Surrogate-model predictions

compound & theory & remark & work of separation W$_{sep}$ [J m⁻²] \\
\hline
P-6m2 WN(0001) on P63/mmc Ti(10-11) & surrogate r²SCAN+rVV10 & - & 7.1 \\
Pnma PtSi(011) on Fm-3m Ac(111) & surrogate r²SCAN+rVV10 & - & 2.8 \\
Pt(111) on LiF(110) (rock salt structure) & surrogate r²SCAN+rVV10 & this method failed a lab check: a work of adhesion's change between two substrates & 0.6 \\
ThRh$_3$(100) (Pm$\bar{3}$m) deposited on zinc germanium arsenide (100) (I$\bar{4}$2d) & surrogate r²SCAN+rVV10 & this method failed a lab check: work of separation & 3.4 \\
P4/mmm FePd(101) on Pm-3m SrHg(100) & surrogate r²SCAN+rVV10 & - & 2.2 \\
beryllium silicon nitride (100) (Pna2$_1$) deposited on niobium pentoxide (100) (C2/c) & surrogate r²SCAN+rVV10 & - & 2.5 \\
Ti$_2$GaC(0001) (P6$_3$/mmc) deposited on iron carbide (010) (Pnma) & surrogate r²SCAN+rVV10 & - & 4.6 \\
I4/m Nb21S8(100) on Pnma IrSi(011) & surrogate r²SCAN+rVV10 & - & 3.5 \\
Ru$_2$Si(001) (Pnma) deposited on iridium oxide (100) (P4$_2$/mnm) & surrogate r²SCAN+rVV10 & - & 3.3 \\
Ba(110) on ZrO2(210) (polar orthorhombic hafnia structure) & surrogate r²SCAN+rVV10 & this method failed a lab check: a work of adhesion's change between two substrates & 1.3 \\
silver(110) (Fm$\bar{3}$m) deposited on Si$_2$CN$_4$(100) (Aea2) & surrogate r²SCAN+rVV10 & this method failed a lab check: work of separation & 0.9 \\
titanium diantimonide (110) (I4/mcm) deposited on aluminum niobate (001) (C2/m) & surrogate r²SCAN+rVV10 & this method failed a lab check: work of separation & 0.4 \\
Pm-3m VRh3(100) on I4/mmm Sr3Ti2O7(001) & surrogate r²SCAN+rVV10 & this method failed a lab check: work of separation & 2 \\
I41/a BaMoO4(001) on C2/c NdB3O6(10-1) & surrogate r²SCAN+rVV10 & - & 0.9 \\
actinium dihydride (110) (Fm$\bar{3}$m) deposited on copper(I) chloride (110) (F$\bar{4}$3m) & surrogate r²SCAN+rVV10 & this method failed a lab check: work of separation & 1 \\
P2/c ZnWO4(010) on F-43m AlSb(110) & surrogate r²SCAN+rVV10 & - & 0.3 \\
red lead (100) (Pbam) deposited on boron nitride (110) (F$\bar{4}$3m) & surrogate r²SCAN+rVV10 & - & 1.5 \\
beryllium(0001) deposited on Sr-terminated strontium zirconate (101) (orthorhombic perovskite structure) & surrogate r²SCAN+rVV10 & this method failed a lab check: a work of adhesion's change between two substrates & 1 \\
cadmium selenide (110) (F$\bar{4}$3m) deposited on cadmium silicon arsenide (101) (I$\bar{4}$2d) & surrogate r²SCAN+rVV10 & - & 0.6 \\
calcium magnesium nitride (0001) (P$\bar{3}$m1) deposited on strontium carbonate (001) (Pnma) & surrogate r²SCAN+rVV10 & - & 0.8 \\
tungsten diphosphide (010) (Cmc2$_1$) deposited on CuAu$_3$(111) (Pm$\bar{3}$m) & surrogate r²SCAN+rVV10 & - & 1.8 \\
dititanium nitride (210) (P4$_2$/mnm) deposited on silicon diselenide (110) (Ibam) & surrogate r²SCAN+rVV10 & this method failed a lab check: work of separation & 2.1 \\
cobalt monosilicide (111) (P2$_1$3) deposited on titanium diselenide (0001) (P$\bar{3}$m1) & surrogate r²SCAN+rVV10 & - & 1.9 \\
dimolybdenum nitride (001) (I4$_1$/amd) deposited on yttrium sesquicarbide (100) (I$\bar{4}$3d) & surrogate r²SCAN+rVV10 & - & 2.4 \\